Estimates, from a fitted model

ML-estimated phonon thermal conductivity [W/(m K)]
K0.0405Ta0.7695CoSb 2.70
SnSbTe3 (space group R-3) 0.59
IrPd5P (space group P4/mmm) 2.59
Sr3.3Lu0.7Bi3 1.11
MoAg3P7 2.60
La3Rh2Ge3 2.83
CaKSb3As4 0.86
SnZnGd 3.45
Ge3C 39.8
KPS3 1.14
Sn9Y5Sm2 2.09
Bi2VCd2 1.20
TeGe2S 1.20
NiMgSb 5.4
Ca4TeAs2 1.63
BeCs2O2 1.14
RuGe0.14Sb2S0.86 1.69
AlAs0.8Bi0.2 20.5
Bi5ZrNd3 1.69
InCoTa 5.7
LuNi0.9Sc0.1Sb 3.31
Fe0.3Cr0.7As2 (space group Pnnm) 6.5
Ni50Ti35Hf14.85V0.15 4.31
BaTiNi2Sb2 2.78